# Values estimated by a neural network for known or invented materials (not first-principles results)

| compound | symmetry | case | functional | frequency below which heat is carried (50%) [cm-1] |
|---|---|---|---|---|
| CeDyO$_4$S$_4$V$_2$ | I4$_1$/amd | at 300 K | ML-r2SCAN+U | 48.6 |
| Mg3WAu3O9 | Iba2 | at 300 K | ML-r2SCAN meta-GGA | 46.5 |
| Y(OH)2Br | Pnma | at 300 K | ML-r2SCAN meta-GGA | 60.1 |
| Ba$_2$S$_5$Y$_2$ | C2/m | at 300 K | ML-r2SCAN+rVV10 | 41.4 |
| BGdNiO$_6$Pd | P$\bar{1}$ | at 300 K | ML-r2SCAN meta-GGA | 61.4 |
| Cs$_2$F$_6$LaNa | Fm$\bar{3}$m | at 300 K | ML-r2SCAN meta-GGA | 36.5 |
| F$_6$GaMgTl | P312 | at 300 K | ML-r2SCAN meta-GGA | 73.1 |
| As$_2$BaCuO$_7$ | P$\bar{1}$ | at 300 K | ML-r2SCAN meta-GGA | 44.9 |
| HgSe$_2$Zn | P3m1 | at 300 K | ML-r2SCAN+rVV10 | 46.5 |
| MgInGaGeAs4 | P-1 | at 300 K | ML-r2SCAN meta-GGA | 37.1 |
| As$_2$Ca$_2$Se$_6$ | P2$_1$/c | at 300 K | ML-r2SCAN+rVV10 | 29.0 |
| B$_3$Ba$_2$LuO$_9$Zn | P$\bar{1}$ | at 300 K | ML-r2SCAN meta-GGA | 42.6 |
| C16H20Cl2N4O4 | C2 | at 300 K | ML-r2SCAN+rVV10 | 49.6 |
| Cs3CuS2 | Ibam | at 300 K | ML-r2SCAN meta-GGA | 21.9 |
| Co$_3$O$_5$Zr | P2$_1$/c | at 300 K | ML-r2SCAN+U+rVV10 | 66.5 |
| potassium digermanate (K$_2$Ge$_2$O$_5$) | P2$_1$/c | at 300 K | ML-r2SCAN meta-GGA | 42.0 |